Properties predicted by machine learning for possibly hypothetical materials.

Calculations on sodium barium bromide (NaBaBr3) (Cmcm) with ML-r2SCAN+D4 (remark: without LO-TO splitting) yield an ω_max(Γ) of 174 cm-1.
With ML-r2SCAN with HSE06 band edges, we obtain for interstitial H in Sr(SCN)2 (C2/c) (remark: further charges may be stable) a (0/−1) charge transition level above the VBM of 2.64 eV.